Estimated by a model fitted to DFT

LaOCl (001) covered by TaN (11-20) (P-62m) was studied in surrogate r2SCAN+rVV10 (remark: this method failed a lab check: work of separation), where its work of separation equals 0.3 J/m^2. Within surrogate r2SCAN+rVV10, Ba3As2O8 (0001) covered by Ag (100) (remark: this method failed a lab check: work of separation) is found to have a work of separation of 0.4 J/m^2. Within surrogate r2SCAN+rVV10, ErAuSn (110) covered by LaSb (100) (remark: this method failed a lab check: work of separation) is found to have a work of separation of 1.6 J/m^2. Within surrogate r2SCAN+rVV10, As2Te3 (100) covered by NbPd3 (001) (remark: this method failed a lab check: work of separation) is found to have a work of separation of 3 J/m^2. Within surrogate r2SCAN+rVV10, Ag3PO4 (100) covered by InP (100) is found to have a work of separation of 1.5 J/m^2. Within surrogate r2SCAN+rVV10, YP (100) covered by Al (100) is found to have a work of separation of 1.1 J/m^2. Bi2Se3 (0001) covered by Cu2SnTe3 (101) was studied in surrogate r2SCAN+rVV10 (remark: this method failed a lab check: work of separation), where its work of separation equals 0.4 J/m^2. Fm-3m Pt(100) on P-6m2 WN(10-10) was studied in surrogate r2SCAN+rVV10, where its work of separation equals 2.7 J/m^2. AlN (10-10) covered by Nb5Ge3 (110) was studied in surrogate r2SCAN+rVV10 (remark: this method failed a lab check: work of separation), where its work of separation equals 2.9 J/m^2. V3Si (100) covered by HfW2 (100) was studied in surrogate r2SCAN+rVV10, where its work of separation equals 5.6 J/m^2. Within surrogate r2SCAN+rVV10, monoclinic HfZrO4 (10-2) [ferroelectric hafnia (210)] covered by CaAg (010) (remark: this method failed a lab check: work of separation) is found to have a work of separation of 1.9 J/m^2. Ga(010) on B-ended MoB2(0001) (rhombohedral MoB2 structure) was studied in surrogate r2SCAN+rVV10 (remark: this method has passed no lab check, and failed one on pairs that react), where its work of separation equals 2.3 J/m^2. P-3m1 Ti2O(01-11) on I-42m Cu2HgSiTe4(110) was studied in surrogate r2SCAN+rVV10 (remark: this method failed a lab check: work of separation), where its work of separation equals 1.9 J/m^2. TiAl3 (001) covered by CuSe2 (010) was studied in surrogate r2SCAN+rVV10, where its work of separation equals 2.9 J/m^2. BaGeO3 (001) covered by LuNiSb (110) was studied in surrogate r2SCAN+rVV10, where its work of separation equals 1 J/m^2. Pbcn Mo2C(101) on R-3m Y2C(0001) was studied in surrogate r2SCAN+rVV10, where its work of separation equals 3.2 J/m^2.